ML-r²SCAN gives Mg5AuGa6 [P3212] a plasma frequency of 6.57 eV.

ML-r²SCAN gives tetragonal YPdZnSi₂ [I4̄m2] a plasma frequency of 4.56 eV.

ML-r²SCAN+rVV10 predicts that orthorhombic Sr₄Sm₂GaRh [Cmmm] has a plasma frequency of 2.12 eV.

ML-r²SCAN gives orthorhombic ScZr₂Ti [Pmmn] a plasma frequency of 2.69 eV.

ML-r²SCAN gives orthorhombic Ca₂Pd₃P [Pmm2] a plasma frequency of 3.88 eV.

ML-r²SCAN gives hexagonal MgHf₄N₃ [P6₃/mmc] an unscreened plasma frequency ωp from the r²SCAN functional of 3.07 eV.

ML-r²SCAN gives rhombohedral La₃Mg₃Zn₆NiIr₂ [R3m] a plasma frequency of 3.24 eV.

ML-r²SCAN predicts that trigonal TiMo₂C₃ [P3̄m1] has a plasma frequency of 4.54 eV.

ML-r²SCAN gives orthorhombic Ba₁₁Rh₄Zn₉ [Cmmm] a plasma frequency of 2.12 eV.

ML-r²SCAN gives Pb2ScS [Cmcm] a plasma frequency of 4.74 eV.

ML-r²SCAN gives monoclinic RhIr₂Ge₄ [C2/m] a plasma frequency of 4.16 eV.

ML-r²SCAN gives tetragonal TiMnIr₆ [P4/mmm] a plasma frequency of 4.96 eV.